Read every value below as a machine-learned estimate of what the stated method would give, not as a calculation or measurement. Some random noise has been added.

System: a S dopant on an O site adjacent to Ru at an interstitial site in sinoite (Si₂N₂O); functional: surrogate HSE06; complex binding energy (positive = bound) for neutral pair from neutral constituents: about 0.55 eV.
In this work, the binding energy (positive if they attract) (between neutral defects) for a Ta interstitial defect next to Bi incorporated on the As sublattice in zincblende boron arsenide at the surrogate HSE06 level is -0.2 eV.
[surrogate HSE06] The binding energy (positive if they attract) (between neutral defects) for Zr on Ti's site next to interstitial W in rutile TiO2 (P42/mnm) is -0.01 eV.
The pair binding energy (neutral defects, energy released on pairing) for the Hf(i)–Ag(i) center in 2H-molybdenum disulphide, according to surrogate HSE06, is about 0.6 eV.
Surrogate HSE06 predicts the pairing energy (neutral defects, positive if bound) for C on Te's site next to interstitial Ta in ZnTe (F-43m) to be 3.4 eV.
Method: surrogate HSE06; property: binding energy (positive if they attract) (between neutral defects); structure: the Cu-O pair (Cuᵢ–Oᵢ) in GaSb; value: about 0.4 eV.
Our surrogate HSE06 estimate of the binding energy of the complex (neutral defects, positive = bound) for the vacancy–B complex (Vac_Ti–B_i) in antiferrodistortive strontium titanium oxide is 8.19 eV.
The short answer is that the surrogate HSE06 binding energy (positive if they attract) (between neutral defects) for Be on Zr's site next to Co on Hf's site in HfZrO4 (Pc, an ordered alloy) is about 0.15 eV.
Within surrogate HSE06, the complex binding energy (neutral pair from neutral constituents, > 0 is attractive) for a complex of a substitutional Be impurity at the Ce site and interstitial Ag in ceria (CeO2) (Fm-3m) comes to about 4.5 eV.
For Na at an interstitial site next to a Br-for-Te substitution in cubic ZnTe, the association energy for neutral pair from neutral constituents (energy cost of separating the pair) at the surrogate HSE06 level of theory is 0.61 eV.
Surrogate HSE06 predicts the binding energy for neutral pair from neutral constituents (positive if bound) for a vacancy on the tungsten sublattice complexed with an interstitial molybdenum atom in tungstenite (tungsten disulfide) (P63/mmc) to be about 6.65 eV.
Result for O on P's site next to interstitial Mn in zinc-blende GaP (F-43m), surrogate HSE06 level, E_b (neutral pair from neutral constituents, energy cost of separating the pair): about 1.3 eV.
Based on surrogate HSE06, the pairing energy (isolated neutral defects minus neutral pair, positive if bound) for substitutional P on the Mo site with As on the S sublattice as its nearest neighbour in 1L-MoS2 is estimated at 0.8 eV.
